crystal, symmetry, theory, result
Mg2V2O7, P-62m, ML-r²SCAN, mean linear thermal expansion at 300 K 7 ppm/K
Ba2GeS4, P42/nmc, ML-r²SCAN, mean linear thermal expansion at 300 K 18 ppm/K
LaB2, P6/mmm, ML-r²SCAN, mean linear thermal expansion at 300 K 8 ppm/K
Al3Ni4, R-3, "ML-r²SCAN, quasi-harmonic to first order", mean linear thermal expansion at 300 K by r2SCAN 12 10⁻⁶/K
Si38Ni3Os33Pt3, P1, "ML-r²SCAN, quasi-harmonic to first order", mean linear thermal expansion at 300 K by r2SCAN 5 10⁻⁶/K
MgInAsS, P3m1, "ML-r²SCAN+rVV10, quasi-harmonic to first order", mean linear thermal expansion at 300 K by r2SCAN 5 10⁻⁶/K
V7W7Se24, Pmm2, "ML-r²SCAN+rVV10, quasi-harmonic to first order", mean linear thermal expansion at 300 K by r2SCAN 8 10⁻⁶/K
MnFeScTe, F-43m, ML-r²SCAN, mean linear thermal expansion at 300 K 18 ppm/K
Ca2SnO4, Pnma, "ML-r²SCAN, quasi-harmonic to first order", mean linear thermal expansion at 300 K by r2SCAN 8 10⁻⁶/K
Ta3TiNi11Pt3, P-1, ML-r²SCAN, mean linear thermal expansion at 300 K 9 ppm/K
L12 NiPd3, -, ML-r²SCAN, mean linear thermal expansion at 300 K 13 ppm/K
Ce4YZr3P5N, R-3m, "ML-r²SCAN, quasi-harmonic to first order", mean linear thermal expansion at 300 K by r2SCAN 9 10⁻⁶/K